Calculated results with some random noise added

Calculations on the Sr–Y complex (Sr_Hf–Y_Hf) in m-HfO2 with approximate HSE06 (remark: the host may rearrange around Sr_Hf–Y_Hf(-1)) yield a (-/3-) CTL above the VBM of 1.47 eV.

With approximate HSE06, we obtain for Ge on Zr's site next to La on Zr's site in monoclinic ZrO2 [P21/c] a (-/3-) CTL above the VBM of 4.13 eV.

Calculations on Li at the Al position in wurtzite AlN with approximate HSE06 yield a (0/-) CTL above the VBM of 0.76 eV.